Estimated by a model fitted to DFT

Formula	Space group	System	Method	Result
α-Al2O3	-	Re_Al-Sn_Al pair	surrogate HSE06	binding energy of the pair in charge state -3 0.24 eV
β-Si3N4	-	first-neighbour pair formed by I on the N sublattice and one In atom in place of a host Si atom	surrogate HSE06	binding energy of the complex formed via I_N(0) + In_Si(-1) → I_N–In_Si(-1) 0.54 eV
bixbyite In2O3	Ia-3	Ca on In's site next to Fe on In's site	ML-estimated HSE06	energy lowering upon pairing, Ca_In(0) + Fe_In(0) → Ca_In–Fe_In(0) 0.61 eV
β-Ga2O3	C2/m	nearest-neighbour pair of an empty Ga lattice site and the Te-on-O substitution	ML-estimated HSE06	binding energy at E_F = the host's own trapped hole's level 7.13 eV
4H-SiC	-	Be on C's site next to F on C's site	estimated HSE06	binding energy with pair and constituents neutral 4.32 eV
silicon	-	Pd_Si substitutional defect adjacent to one Zn atom in place of a host Si atom	ML-estimated HSE06	binding energy at E_F = the valence band's top 1.55 eV
diamond	-	Ge substituting for C as a nearest neighbour of Na at an interstitial site	ML-HSE06	complex binding energy with E_F at the valence band's top -0.12 eV
orthorhombic Si2N2O	-	complex of Ge at a site normally held by Si and a single P atom replacing N at nearest-neighbour separation	ML-estimated HSE06	binding energy (attraction positive) for Ge_Si(0) + P_N(0) → Ge_Si–P_N(0) 0.45 eV
wurtzite AlN	P63mc	Mg at a site normally held by Al in the first coordination shell of one Mn atom in place of a host Al atom	surrogate HSE06	complex binding energy for total charge +1 1.11 eV
InGaZnO4	P2/m	nearest-neighbour pair of one B atom in place of a host Zn atom and one Te atom in place of a host O atom, an ordered alloy	ML-predicted HSE06	stabilization energy of the pair in B_Zn(+1) + Te_O(0) → B_Zn–Te_O(+1) 0.87 eV
rutile SnO2	-	complex of the La-on-Sn substitution and substitutional Nb on the Sn site at nearest-neighbour separation	ML-estimated HSE06	binding energy (positive if they attract) (La_Sn(-1) + Nb_Sn(+1) → La_Sn–Nb_Sn(0)) 0.8 eV
wurtzite ZnO	-	nearest-neighbor pair of a nitrogen atom at an interstitial site and substitutional yttrium on the zinc sublattice	ML-estimated HSE06	binding energy for E_F pinned at the conduction band's bottom 1.08 eV
zinc-blende GaAs	F-43m	Sr_Ga substitutional defect and an interstitial Fe atom side by side	ML-HSE06	binding energy (positive if they attract) (Sr_Ga(-1) + Fe_i(+1) → Sr_Ga–Fe_i(0)) 0.5 eV
monoclinic ZrO2	-	Ga on Zr's site next to S on O's site	ML-estimated HSE06	binding energy (positive if they attract) (Ga_Zr(-1) + S_O(+2) → Ga_Zr–S_O(+1)) 1.82 eV
monoclinic HfO2	-	complex of a Ti_Hf substitution and a Fe atom at an interstitial site	surrogate HSE06	binding energy of the -2 complex 0.51 eV
zinc-blende GaP	-	Si on Ga's site next to interstitial Cu	ML-predicted HSE06	binding energy with the Fermi level at the conduction band's bottom 0.85 eV
rock-salt MgO	-	Na substituting for Mg in the first coordination shell of Ni at an interstitial site	ML-estimated HSE06	binding energy when E_F lies at the valence band's top 1.32 eV
wurtzite GaN	-	complex of a vacancy on the Ga sublattice and Na at an interstitial site at nearest-neighbour separation	ML-HSE06	binding energy (positive if they attract) (v_Ga(0) + Na_i(+1) → v_Ga–Na_i(+1)) 1.01 eV
cubic Sc2O3	Ia-3	Ti on Sc's site next to a vacancy of Sc	ML-HSE06	stabilization energy of the pair in Ti_Sc(+1) + v_Sc(+1) → Ti_Sc–v_Sc(+2) 0.28 eV
α-quartz SiO2	-	nearest-neighbor pair of As on the O site and Al replacing a Si atom	surrogate HSE06	pair binding energy (Al_Si(-1) + As_O(0) → Al_Si–As_O(-1)) 0.22 eV
zircon-type HfSiO4	-	Mg_Si substitution beside In in place of one Hf atom	ML-HSE06	energy released by the reaction In_Hf(-1) + Mg_Si(0) → In_Hf–Mg_Si(-1) 0.45 eV
HfZrO4	Pc	complex of the W-on-Hf substitution and C occupying one Zr site at nearest-neighbour separation, an ordered alloy	ML-predicted HSE06	neutral complex dissociation energy 0.6 eV
alpha-quartz GeO2	P3121	Br substituting for O next to Te substituting for O	surrogate HSE06	E_B (neutral) 0.47 eV
C-type Y2O3	-	Zn at an Y site beside N on the O site	ML-predicted HSE06	defect-pair binding energy for N_O(+3) + Zn_Y(-1) → N_O–Zn_Y(+2) 2.83 eV
2H-WS2	-	1NN complex of one Cl atom in place of a host S atom with Ti at a site normally held by W	ML-HSE06	binding energy when E_F lies at mid-gap 1.55 eV
rutile TiO2	P42/mnm	C at an O site next to an extra, interstitial Cu atom	ML-estimated HSE06	binding energy of the complex formed via C_O(+6) + Cu_i(+2) → C_O–Cu_i(+8) -0.39 eV
ceria (CeO2)	Fm-3m	complex of the O vacancy and a vacant O site	estimated HSE06	binding energy (attraction positive) for v_O(0) + v_O(+1) → v_O–v_O(+1) 0.27 eV